Surrogate-model predictions

| Crystal | Space group | Case | Functional | Result |
|---|---|---|---|---|
| monoclinic HfZrO₄ | Pc | V_{O}–Ge_{Hf}, ordered mixed crystal | ML-estimated HSE | E_bind (positive = bound) for Ge_{Hf}²⁻ + V_{O}⁰ → (Ge_{Hf}-V_{O})²⁻ 1.22 eV |
| rhombohedral LaAlO₃ | R3̄c | Nb_{La}–Ba_{Al} | ML-HSE | E_bind (positive = bound) for EF at the VBM 0.24 eV |
| hexagonal La₂O₃ | - | Naᵢ–Nb_{La} | ML-predicted HSE | E_bind (positive = bound) for Nb_{La}²⁻ + Naᵢ⁰ → (Nb_{La}-Naᵢ)²⁻ 0.66 eV |
| α-quartz SiO2 | P3221 | C on O's site next to Sb on Si's site | ML-estimated HSE | E_bind (positive = bound) for C_{O}⁰ + Sb_{Si}⁻ → (C_{O}-Sb_{Si})⁻ 3.06 eV |
| monoclinic ZrO₂ | P2₁/c | Sn_{Zr}–Mn_{Zr} | ML-predicted HSE | E_bind (positive = bound) for EF at the CBM -0.57 eV |
| h-BN | - | Hᵢ–Mo_{B} | surrogate HSE | E_bind (positive = bound) for Mo_{B}⁰ + Hᵢ⁺ → (Mo_{B}-Hᵢ)⁺ 2.75 eV |
| rock-salt MgO | - | Cuᵢ–C_{O} | ML-estimated HSE | E_bind (positive = bound) for C_{O}³⁺ + Cuᵢ²⁺ → (C_{O}-Cuᵢ)⁵⁺ -1.26 eV |
| monoclinic HfO₂ | - | N_{O}–Li_{Hf} | surrogate HSE | E_bind (positive = bound) for Li_{Hf}⁰ + N_{O}⁴⁺ → (Li_{Hf}-N_{O})⁴⁺ 4.06 eV |
| beta-Ga₂O₃ | C2/m | Gaᵢ–Na_{Ga} | surrogate HSE | E_bind (positive = bound) for neutral defects 8.06 eV |
| hexagonal GaN | - | Feᵢ–Zn_{Ga} | ML-predicted HSE | E_bind (positive = bound) for neutral defects 3.21 eV |
| wurtzite ZnO | P6₃mc | Nb_{Zn}–Cu_{Zn} | ML-estimated HSE | E_bind (positive = bound) for neutral defects 0.6 eV |
| zinc-blende GaAs | F4̄3m | Gaᵢ–Zn_{Ga} | surrogate HSE | E_bind (positive = bound) for Zn_{Ga}⁻ + Gaᵢ⁺ → (Zn_{Ga}-Gaᵢ)⁰ 0.58 eV |